Machine-learning estimates for known or invented materials (not simulated directly)

the interface of Ga₀.₀₆₂₅Al₀.₉₃₇₅N with In₀.₁₈₇₅Al₀.₃₁₂₅Ga₀.₅N grown on Al₀.₃₁₂₅Ga₀.₆₈₇₅N(10−10) was studied in ML-HSE06 + SOC (remark: this method failed a lab check), where its valence-band offset (Al₀.₉₃₇₅Ga₀.₀₆₂₅N minus In₀.₁₈₇₅Al₀.₃₁₂₅Ga₀.₅N) equals -0.67 eV.